None of the values below was calculated or measured; each is a machine-learned estimate of what the named method would yield. Some random noise has been added.

In the ML-predicted HSE06 description of bulk 2H-WS2 with a single Ni interstitial sitting right next to interstitial Ni, the neutral-pair binding energy is 0.8 eV.
Entry for the Ir(111)/CaWO4(001) (scheelite structure) junction incorporating 13.5 atoms/nm² of Cl (remark: not checked against measurements): ML-predicted r2SCAN relaxed separation work = 0.1 J/m2.
For reference, the ML-predicted HSE06 binding energy (cost of moving the two defects far apart, all species neutral) for a defect pair in anatase TiO2 with In substituting for Ti next to substitutional Na on the Ti site is about -1.0 eV.
ML-predicted r2SCAN interfacial dopant segregation energy for Ni at an interstitial site at an interface site in the Fe3Si/Si(111) stack (remark: an idealized interface): -2.22 eV.
When the 1NN complex of the Sb-on-Ge substitution with Ru substituting for Ge in germanium is treated with ML-predicted HSE06, the binding energy (neutral pair relative to its separate neutral parts, positive if bound) is 1.5 eV.
Q: What is the ML-predicted HSE06 total binding energy (fully separated minus clustered, neutral charge states throughout) for a dopant-vacancy complex of composition C3V in Ge? A: about 0.3 eV.
Using ML-predicted HSE06, we find that the incremental interstitial binding energy for the Au_i defect attached to a monovacancy with two Mg substituted in its first shell in germanium (remark: all defects neutral) is 3.5 eV.
In the ML-predicted HSE06 description of an extra Au atom between lattice sites as a nearest neighbour of interstitial Ni in Si (Fd-3m), the neutral-pair binding energy is 0.5 eV.
Method: ML-predicted HSE06; property: binding energy; structure: the Bi-on-Ge substitution with substitutional Li on the Ge site as its nearest neighbour in SiGe, ordered as zinc blende (the real alloy is random) (remark: all defects neutral); value: 2.44 eV.
If ML-predicted r2SCAN+rVV10 is used for the interface between Os(0001) and NiGe(111) (MnP structure) containing S impurities at 4.1e14 cm⁻² (remark: this method has passed no lab check, and failed one on pairs that react), the resulting relaxed work of separation is 1.1 J/m2.
Density functional theory with ML-predicted r2SCAN puts the segregation energy (final minus initial energy as the dopant leaves the semiconductor interior for the best interface site) for an interstitial C atom at the plane of contact between Hf3Si2 (U3Si2 type) and Si(111) (remark: an idealized interface) at -2.52 eV.
Question: For Ag(001) on tugarinovite-type WO2(111) with F at 2.7 atoms per nm² trapped beneath the film (remark: not checked against measurements), what is the interfacial work of separation (both surfaces relaxed, impurity retained by the one that binds it more strongly) in ML-predicted r2SCAN? Answer: about 0.6 J/m².
